* Zr3Ti2Zn6Si4 (space group No. 3): ML-r2SCAN solar absorptance of an opaque sample 46.5 %
* TaAl3ZnGeS9 (space group No. 12): ML-HSE06 predicted minimum vertical band gap in the presence of SOC 1.38 eV
* Na4Be4As3P (space group No. 2): ML-r2SCAN vibrational Helmholtz free energy at 298 K 9 meV atom⁻¹
* HfRhSi2 (space group No. 62): ML-r2SCAN volume 15.4 Å3/atom
* SrCaZnAlO5 (space group No. 5): ML-r2SCAN+U volume 12.9 Å3/atom
* Ba2RhPd3As4 (space group No. 115): ML-r2SCAN imaginary part of the interband dielectric function at 1.5 eV 14.5
* SrLaPd4Zn2 (space group P-6m2): ML-r2SCAN volume-normalised absorption cross-section of a small spherical particle in water over 400–700 nm 24.0 μm²/μm³
* VNiCuZn (space group No. 99): ML-r2SCAN optical dielectric constant (real part, 633 nm) -2.1
* Mg5ZnGe4 (space group No. 123): ML-r2SCAN unscreened intraband plasma energy 8.99 eV
* FePt5Te (space group P4/mmm): ML-r2SCAN N(EF) 0.444 per eV per atom
* Na3Mo(PO4)2 (space group No. 164): ML-r2SCAN+U shifted to the HSE06 gap Abbe value 35.5
* GeMo2W2Se10 (space group No. 186), at 300 K: ML-r2SCAN+rVV10 lattice thermal conductivity κL 14.4 W/m-K
* Mg4Ta5C8 (space group No. 71): ML-r2SCAN longitudinal elastic wave velocity (vl) 6.72 km s⁻¹
* LaRhGe (space group R3m): ML-r2SCAN imaginary part of the interband dielectric function at 1 eV 31.3
* Ti4WSi3 (space group No. 139): ML-r2SCAN longitudinal elastic wave velocity (vl) 6.65 km s⁻¹
* Sr6MgZn (space group No. 139): ML-r2SCAN lowest plasma frequency ωp 2.85 eV
* Nb4SN4 (space group I4/m): ML-r2SCAN N(EF) 0.315 per eV per atom
* amorphous SiBOxNy (Si:B = 67:33, O:N = 84:16): ML-r2SCAN+rVV10 (remark: a learned potential made the glass) avg. bond length 1.573 Å
* Ta2MgWB4 (space group No. 38): ML-r2SCAN imaginary part of the interband dielectric function at 0.75 eV 30.8
* BaSrIn2Se5 (space group No. 140): ML-r2SCAN+rVV10 C12 27 GPa
* Ag2GaTeSe4 (space group No. 1): ML-r2SCAN+rVV10 imaginary part of the interband dielectric function at 0.75 eV 6.3
* MnZn2Al2P4 (space group No. 8): ML-r2SCAN+rVV10 max. atomic moment 4.0 μB
* Ba3GaSe4Br (space group Pnma): ML-r2SCAN+rVV10 predicted volume deformation potential of the band gap aV 0.11 eV
* Pb3TiO5 (space group P21): ML-HSE06 bandgap calculated with spin–orbit coupling (SOC) 3.29 eV
* Pd4CuAu2 (space group No. 166): ML-r2SCAN average sound velocity 2.03 km s⁻¹
* Pr2SiO5 (space group No. 15): ML-r2SCAN ZPE 71.4 meV atom⁻¹
* InAl3S6 (space group No. 144): ML-r2SCAN and r2SCAN+rVV10 highest polar longitudinal optical phonon frequency 533 cm^-1
* vanadium monoselenide (VSe) (space group No. 194): ML-r2SCAN shifted to the HSE06 gap n⊥c (λ = 589 nm) 3.07
* Sr2ScPt7P3 (space group No. 119): ML-r2SCAN bulk modulus of elasticity 154 GPa
* Pd6Pt3Ga (space group P21/m): ML-r2SCAN imaginary part of the interband dielectric function at 0.5 eV 162
* Sr6Ga3SiGe2As3 (space group No. 11): ML-r2SCAN+rVV10 N(EF) 0.154 per eV per atom
* CaGaO2Br (space group No. 12): ML-r2SCAN shifted to the HSE06 gap long-wavelength index of refraction 1.81